Surrogate-model predictions

4H-silicon carbide, F-N pair (Fᵢ–Nᵢ)
functional: ML-predicted HSE06 hybrid DFT
remark: shallow levels aren't counted
transition level ε(-1/-2) measured down from the CBM: 0.77 eV

wurtzite gallium nitride, Be-Mo pair (Be_Ga–Mo_Ga)
functional: surrogate HSE06 hybrid DFT
remark: shallow levels aren't counted
transition level ε(+1/0) measured from the VBM: 1.99 eV

monoclinic hafnium oxide (space group P2₁/c), Zr-H pair (Zr_Hf–Hᵢ)
functional: ML-HSE06 hybrid DFT
pairing energy for neutral pair from neutral constituents (> 0 is attractive): 0.21 eV

diamond cubic Si (space group Fd-3m), interstitial Cr next to interstitial Na
functional: surrogate HSE06 hybrid DFT
pairing energy for neutral pair from neutral constituents (> 0 is attractive): 0.3 eV

diamond (carbon), B-Bi pair (B_C–Bi_C)
functional: ML-HSE06 hybrid DFT
pairing energy for (B_C–Bi_C)′ formed from B_C′ + Bi_C× (> 0 is attractive): 0.24 eV

cubic indium oxide, La-Nb pair (La_In–Nb_In)
functional: surrogate HSE06 hybrid DFT
pairing energy for neutral pair from neutral constituents (> 0 is attractive): 0.2 eV

θ-alumina (space group C2/m), Ag-Hf pair (Ag_Al–Hf_Al)
functional: ML-estimated HSE06 hybrid DFT
pairing energy for neutral pair from neutral constituents (> 0 is attractive): 5.03 eV

monoclinic zirconia, Si-Y pair (Si_O–Y_Zr)
functional: surrogate HSE06 hybrid DFT
remark: shallow levels aren't counted
transition level ε(+1/0) measured from the VBM: 3.15 eV

h-boron nitride, B-Br pair (B_N–Br_N)
functional: ML-predicted HSE06 hybrid DFT
remark: shallow levels aren't counted
transition level ε(+2/+1) measured from the VBM: 1.49 eV

monoclinic gallium oxide, Si-W pair (Si_Ga–W_Ga)
functional: estimated HSE06 hybrid DFT
pairing energy for (Si_Ga–W_Ga)•• formed from Si_Ga• + W_Ga• (> 0 is attractive): -0.34 eV

cubic Y2O3 (space group Ia-3), Sr on Y's site next to interstitial H
functional: ML-predicted HSE06 hybrid DFT
pairing energy for Fermi energy at the conduction band edge (> 0 is attractive): -0.26 eV

quartz-type germanium dioxide, Al-Si pair (Al_Ge–Si_Ge)
functional: ML-predicted HSE06 hybrid DFT
remark: shallow levels aren't counted
transition level ε(0/-1) measured from the VBM: 1.65 eV

HfZrO4 (space group Pc), N on O's site next to interstitial Na, an ordered alloy
functional: ML-predicted HSE06 hybrid DFT
pairing energy for (N_O–Naᵢ)•••••• formed from N_O••••• + Naᵢ• (> 0 is attractive): -0.31 eV

alpha-quartz SiO2 (space group P3221), Re on Si's site next to interstitial K
functional: ML-estimated HSE06 hybrid DFT
pairing energy for (Re_Si–Kᵢ)•••• formed from Re_Si••• + Kᵢ• (> 0 is attractive): -1.87 eV

ordered zincblende In₀.₅Ga₀.₅As (space group P4̄m2), Si interstitial migration, net charge 0
functional: surrogate r2SCAN meta-GGA
migration barrier: 0.64 eV

zinc-blende InP (space group F-43m), vacancy of In next to interstitial Cu
functional: estimated HSE06 hybrid DFT
remark: shallow levels aren't counted
transition level ε(0/-1) measured from the VBM: 0.32 eV